{"formula": "amorphous Si75Ta25 oxide", "xc": "ML-r²SCAN", "remark": "a learned potential made the glass", "zero-frequency dielectric constant": 5.89}
{"formula": "glassy Zn₀.₈₇Hf₀.₁Si₀.₀₃O₁.₁₃", "xc": "ML-r²SCAN", "remark": "a learned potential made the glass", "zero-frequency dielectric constant": 13.3}
{"formula": "amorphous Si54Al27Ca19 oxynitride with 37% N", "xc": "ML-r²SCAN", "remark": "a learned potential made the glass", "zero-frequency dielectric constant": 8.7}
{"formula": "glassy In₀.₄₄Zn₀.₂₅Sn₀.₂Al₀.₁₁O₁.₄₈", "xc": "ML-r²SCAN", "remark": "a learned potential made the glass", "zero-frequency dielectric constant": 14.7}
{"formula": "glassy bismuth magnesium silicon oxynitride (Mg/(Bi+Mg+Si) = 0.2, Si/(Bi+Mg+Si) = 0.11, N/(N+O) = 0.39)", "xc": "ML-r²SCAN", "remark": "a learned potential made the glass", "zero-frequency dielectric constant": 23.2}
{"formula": "glassy Zr₀.₅₉Al₀.₃₅Sc₀.₀₆O₁.₈", "xc": "ML-r²SCAN", "remark": "a learned potential made the glass", "zero-frequency dielectric constant": 18.5}
{"formula": "glassy SiN (atomic ratio Si:N = 75:25, mass density 2.685 g cm⁻³)", "xc": "ML-r²SCAN", "remark": "a learned potential made the glass", "zero-frequency dielectric constant": 16.2}
{"formula": "glassy Y₀.₅₁Hf₀.₄₉O₁.₇₅", "xc": "ML-r²SCAN", "remark": "a learned potential made the glass", "zero-frequency dielectric constant": 19.1}
{"formula": "glassy La₀.₅Al₀.₅Ox", "xc": "ML-r²SCAN", "remark": "a learned potential made the glass", "zero-frequency dielectric constant": 17.1}
{"formula": "amorphous B56Si27P17 oxide", "xc": "ML-r²SCAN", "remark": "a learned potential made the glass", "zero-frequency dielectric constant": 3.83}
{"formula": "glassy As₀.₃₆S₀.₃₃Si₀.₃₁", "xc": "ML-r²SCAN", "remark": "a learned potential made the glass", "zero-frequency dielectric constant": 8.2}
{"formula": "amorphous Ti41Sc21Zr21La17 oxide", "xc": "ML-r²SCAN", "remark": "a learned potential made the glass", "zero-frequency dielectric constant": 25.1}